Estimates, from a fitted model

Columns: ML-estimated Poisson's ratio; ML-estimated heat of formation [eV per atom]; ML-estimated heat conductivity [W/(cm K)]; ML-estimated highest phonon frequency ω_max [THz]; ML-estimated mean atomic volume [Å³]
Hf2Mo3C3N2: 0.26 -0.76 0.210 23 11.05
TaTi0.8Cr0.2W: 0.33 -0.06 0.242 9.7 16.66
Be0.99Mg0.01F2: 0.12 -3.57 0.079 29 11.41
Ca4Ti2SiSn3: 0.23 -0.61 0.0150 9.7 25.5
PdAl2: 0.34 -0.65 1.00 9.1 16.73
Cr2C (dichromium carbide): 0.22 -0.16 0.101 19 9.58
TiSe1.92O0.08: 0.22 -1.27 0.0316 11 21.5
LiC3H11N: 0.28 -0.19 0.0180 94 8.41
PdCoCr: 0.30 -0.01 0.251 7.7 12.99
K5PO8N8: 0.31 -0.96 0.0110 55 16.31
MnFeRu2: 0.27 -0.04 0.273 7.4 13.13
YPrO3: 0.29 -3.84 0.0238 18 14.81
LiBr0.06Cl0.94: 0.25 -2.10 0.0238 6.8 17.48
TaLa3O7: 0.27 -3.68 0.0132 24 14.93
Ti5P3: 0.28 -1.22 0.063 13 14.77
Ti3ScC: 0.26 -0.47 0.147 17 15.90
BH14C4N: 0.30 -0.20 0.0211 100 8.59
SnP2H6Se10: 0.28 -0.16 0.0114 56 21.7
NdK5Cl8: 0.29 -2.40 0.0095 7.3 30.9
KRb2PS4: 0.31 -1.21 0.0077 17 29.1
Ba0.05Mg0.95H2O2: 0.19 -1.93 0.115 120 8.45
ZnP: 0.24 -0.30 0.0311 11 17.48
H4ZrB4N (Fm-3m): 0.26 -0.40 0.127 78 9.41
LuIn2S4I: 0.28 -1.19 0.0107 10 25.9